Calculated results with some random noise added

carbon in Fd-3m, No. 227, aluminum–nitrogen defect pair (Al_C–N_C) by approximate HSE06 hybrid DFT → binding energy (positive if they attract) (Al_C(0) + N_C(+1) → Al_C–N_C(+1)) 2.54 eV
zinc-blende SiGe, gallium–fluorine defect pair (Ga_Si–F_i), an ordered alloy by approximate HSE06 hybrid DFT (remark: Ga_Si–F_i(0) can rearrange into a lower defect; Ga_Si–F_i can rearrange into a lower defect; F_i(+1) can rearrange into a lower defect; F_i can rearrange into a lower defect) → binding energy (positive if they attract) (Ga_Si(-1) + F_i(+1) → Ga_Si–F_i(0)) 0.48 eV
wurtzite gallium nitride, carbon–fluorine defect pair (C_N–F_N) by approximate HSE06 hybrid DFT → binding energy (positive if they attract) (between neutral defects) 2.92 eV
monoclinic HfO2 in P21/c, Ti on Hf's site next to interstitial H by approximate HSE06 hybrid DFT → binding energy (positive if they attract) (Ti_Hf(-1) + H_i(-1) → Ti_Hf–H_i(-2)) 0.28 eV
zinc-blende gallium arsenide, copper–nitrogen defect pair (Cu_Ga–N_As) by approximate HSE06 hybrid DFT → binding energy (positive if they attract) (Fermi level at mid-gap) 0.08 eV
alpha-alumina, carbon–hydrogen defect pair (C_O–H_i) by approximate HSE06 hybrid DFT (remark: C_O–H_i(+5) may not be converged; the host may rearrange around C_O–H_i(+5); C_O(+4) may not be converged) → binding energy (positive if they attract) (C_O(+4) + H_i(+1) → C_O–H_i(+5)) -0.9 eV
β-gallium oxide in C2/m, No. 12, sulfur–vacancy defect pair (S_O–V_O) by approximate HSE06 hybrid DFT → binding energy (positive if they attract) (S_O(+2) + v_O(+2) → S_O–v_O(+4)) -0.33 eV
wurtzite AlN in P63mc, Be on Al's site next to C on N's site by approximate HSE06 hybrid DFT (remark: Be_Al–C_N(+4) may not be converged; C_N(+4) may not be converged) → binding energy (positive if they attract) (Be_Al(0) + C_N(+4) → Be_Al–C_N(+4)) 3.93 eV
zinc-blende cadmium telluride, arsenic–hydrogen defect pair (As_Te–H_i) by approximate HSE06 hybrid DFT (remark: the host may rearrange around As_Te(+1)) → binding energy (positive if they attract) (Fermi level at the valence band's top) 0.7 eV
2H-tungsten disulfide in P6_3/mmc, No. 194, nitrogen–hydrogen defect pair (N_S–H_i) by approximate HSE06 hybrid DFT → binding energy (positive if they attract) (between neutral defects) 3.59 eV
sinoite (disilicon dinitride oxide), carbon–hydrogen defect pair (C_N–H_i) by approximate HSE06 hybrid DFT → binding energy (positive if they attract) (Fermi level at mid-gap) 2.38 eV
diamond cubic silicon in Fd-3m, No. 227, gold–phosphorus defect pair (Au_Si–P_Si) by approximate HSE06 hybrid DFT → binding energy (positive if they attract) (Au_Si(0) + P_Si(+1) → Au_Si–P_Si(+1)) 0.04 eV